Predictions of a model fitted to DFT for possibly hypothetical materials (not first-principles results):

We ran ML-r2SCAN with HSE06's shift on amorphous niobium germanium zinc oxide (Nb$_{0.61}$Ge$_{0.33}$Zn$_{0.06}$O$_{2.245}$) (remark: a learned potential made the glass; this method failed a lab check) and found that its estimated Tauc gap is 4.42 eV. When Mo$_{2}$TiS$_{4}$ (C2) is calculated with ML-r2SCAN (remark: without LO-TO splitting), the top optical phonon is 413 cm⁻¹.